{"compound": "BaNi3V2O8(OH)2(0001) slab", "space_group": "No. 166", "system": "from the bulk band edges", "method": "ML-HSE06", "ionization energy [eV]": 5.61}
{"compound": "calcium stannate(1-10) slab", "space_group": "No. 2", "system": "from the bulk band edges", "method": "ML-r2SCAN", "ionization energy [eV]": 6.19}
{"compound": "LiVOF3(011) slab", "space_group": "No. 4", "system": "from the bulk band edges", "method": "ML-HSE06", "ionization energy [eV]": 8.42}
{"compound": "Bi2Ge2S5", "space_group": "Pnma", "system": "(011) surface, from the bulk band edges", "method": "ML-r2SCAN+rVV10", "ionization energy [eV]": 5.45}